Estimates for ideal, clean interfaces

* TaAs(001) on BaSe3(001): ML-r2SCAN+rVV10 (remark: this method failed a lab check: work of separation) work of separation 2.44 J/m²
* Ti(0001) on LaNi2(100): ML-r2SCAN+rVV10 work of separation 3.65 J/m²
* Y2C3(100) on TaIr3(100): ML-r2SCAN+rVV10 work of separation 3.37 J/m²
* VTc(100) on Ra(110): ML-r2SCAN+rVV10 work of separation 1.81 J/m²
* Ga(111) on Mg3NF3(100): ML-r2SCAN+rVV10 (remark: this method failed a lab check: work of separation) work of separation 0.92 J/m²
* NiMnSb(110) on CsPbCl3(110): ML-r2SCAN+rVV10 (remark: this method failed a lab check: work of separation) work of separation 0.89 J/m²
* Hf5Te4(100) on V(111): ML-r2SCAN+rVV10 work of separation 2.49 J/m²
* P21/c Pd7Se2(001) on Pm-3m AuZn(110): ML-r2SCAN+rVV10 work of separation 2.23 J/m²
* Rh(001) on WO2(100) (tugarinovite structure): ML-r2SCAN+rVV10 (remark: this method has passed no lab check, and failed one on pairs that react) work of separation 2.41 J/m²
* MoSi2(001) on NbIr(110): ML-r2SCAN+rVV10 work of separation 4.55 J/m²
* Immm LiC(101) on P63/mmc AgAlO2(10-10): ML-r2SCAN+rVV10 work of separation 0.57 J/m²
* hexagonal NbN(10-11) on Co2MnSi(110): ML-r2SCAN+rVV10 work of separation 3.84 J/m²
* Pm-3m YPd3(111) on Pm-3m SrTl(100): ML-r2SCAN+rVV10 work of separation 2.06 J/m²
* α-W(100) on ThN(100): ML-r2SCAN+rVV10 work of separation 3.11 J/m²
* Fm-3m YH2(111) on I41/amd TiO2(101): ML-r2SCAN+rVV10 (remark: this method failed a lab check: work of separation) work of separation 1.61 J/m²
* ScB2(10-11) on NbPd3(101): ML-r2SCAN+rVV10 work of separation 3.97 J/m²
* TiSi2(010) [Cmcm] on TaN(10-10) [P-62m]: ML-r2SCAN+rVV10 work of separation 3.68 J/m²
* Ti2O3(0001) on GdAlO3(110): ML-r2SCAN+rVV10 (remark: this method failed a lab check: work of separation) work of separation 2.5 J/m²
* tetragonal MoO2(100) on ZrSiSe(001): ML-r2SCAN+rVV10 work of separation 0.29 J/m²
* VB2(10-12) on HfSiO4(110): ML-r2SCAN+rVV10 (remark: this method failed a lab check: work of separation) work of separation 1.16 J/m²
* Ni2Si(001) on NbP(103): ML-r2SCAN+rVV10 work of separation 3.07 J/m²